Estimates, from a fitted model

For each compound: ML-estimated bandgap [electron-volts]; ML-estimated volume per atom [Å³]
HoH₂NO₅, 4.65 9.89
BaMgSnSe4, 2.14 30.6
Ag₂.₃₆Na₀.₆₄YCl₆ (silver sodium yttrium chloride), 4.18 24.7
Eu₂Mn₀.₉₂Fe₀.₀₈Ge₂S₆O, 2.32 23.0
Sm(AgS)₃, 1.77 21.3
RbI₀.₉₂Br₀.₀₈, 5.78 48.4
Hf₃Sr₃AgF₂₀ (hafnium strontium silver fluoride), 4.04 14.82
La₀.₉₅Ce₀.₀₅Cl₂.₂₅I₀.₇₅, 4.81 29.8
Cs₄CuAs₂Cl₁₂, 1.74 30.1
In₆Te₇ (indium telluride), 0.30 31.0
Tb₄Hf₀.₀₁Ti₀.₉₉Se₄O₄, 0.23 19.09
AgEuS2, 1.67 22.0
CsAlSe₂O₆, 5.38 16.03
HgCr₇O₁₂ (mercury chromium oxide), 2.20 10.18
Ru₀.₉Co₀.₁O₂ (ruthenium cobalt oxide), 0.53 10.34
CdSnSb2, 0.09 33.9
Li₁₂P₂PbS₁₀I₄, 2.58 22.6
Ni₃Sn₃WSe₉ (nickel tin tungsten selenide), 0.65 21.7
Zn0.21Mg0.79Ga2O4, 5.17 10.25
Cd₂.₉₁Zn₀.₀₉Sb₂ (cadmium zinc antimonide), 0.39 28.4
LiCaB₅O₉, 6.80 9.77
Li₃TbCl₆ (lithium terbium chloride) [Fm3̄m], 6.69 21.4
CsK₂AuCl₆O₁₈, 3.37 16.65
LiBe₃InTe₅ (lithium beryllium indium telluride), 2.23 25.7
Cu₀.₆₇₅Ga₀.₄₉₆Li₀.₁₂₄Ge₀.₃₆₅S₂, 2.35 19.65
LiBi₂.₉₇Ga₀.₀₃Cl₂O₄, 3.29 17.76
InP₀.₇Sb₀.₃ [F4̄3m], 0.82 27.8
Rb₃NbS₄ (rubidium niobium sulfide), 3.18 32.2
Lu(SbS2)2, 1.41 24.0
Ba₂GaTaO₆ (barium gallium tantalum oxide), 4.32 13.19
K₃Zr₂Cl₈ (potassium zirconium chloride), 1.54 28.0
Rb2V2Ag2Se5O17, 2.49 15.24